Surrogate-model predictions for materials that may not exist (not first-principles results):

TeMo4PtI3Cl (Pm-3m) was studied in ML-HSE, where its estimated band gap equals 0.7 eV.
Within ML-r2SCAN+D3, amorphous As23Ga12Te65 (remark: a learned potential made the glass) is found to have an estimated gap without tail states of 1.0 eV.
Within ML-r2SCAN+U, monoclinic MnNa3O4 (#9) is found to have a hole mass of 11 m_e.
Li5Cl8 (I4/m) was studied in ML-r2SCAN+rVV10, where its bulk modulus equals 24 GPa.
rhombohedral Ba7Te10 (#155) was studied in ML-r2SCAN and r2SCAN+rVV10, where its electronic permittivity equals 7.6.
TiN(001)/tungsten carbide-type MoC(10−10) was studied in ML-r2SCAN+rVV10 (remark: this method failed a lab check), where its work of separation equals 2.5 J/m².
Within an ML model of the study of adsorption in HSE06+D4 (starting from r2SCAN's structures), the (110) surface of Ta2Nb8SnMo16Ir (Fm-3m) is found to have an adsorption energy of CO by HSE06+D4 of -2.7 eV.
the LiF(100) (Fm-3m)/Mg2Si(110) (Fm-3m) heterointerface was studied in ML-r2SCAN+rVV10 with HSE06 band edges, where its valence offset (film less substrate) equals -6.8 eV.